Estimates for ideal, clean interfaces

film of Nb(110) on LuVO4(110) by ML-estimated r2SCAN+rVV10 (remark: this method failed a lab check: work of separation) → W_sep 2 J m⁻²
P63/mmc Be(0001) on Fm-3m Pt(100) by ML-estimated r2SCAN+rVV10 → W_sep 5.3 J m⁻²